Estimates, from a fitted model

Columns: ML-estimated band gap [eV]; ML-estimated heat of formation [eV/atom]; ML-estimated Debye temperature [K]; ML-estimated bulk modulus [GPa]
LiNa3Sn2O6, 4.21, -2.01, 480, 90
chromium rhenium oxide (Cr₂ReO₂), 0.75, -1.31, 420, 210
thallium mercury sulfide (Tl₂Hg₆S₇), 1.92, -0.28, 130, 27
BaTi4Nd4O15, 3.70, -3.58, 480, 160
Ni₃O₆Se₀.₇Te₀.₃, 2.85, -1.21, 500, 150
Ce₁.₂Tm₁.₈Si₂S₈F, 2.34, -1.96, 310, 67
cadmium indium phosphide (CdIn₂P₃), 1.31, -0.31, 280, 66
Cs₃AsSe₃, 2.38, -1.10, 120, 13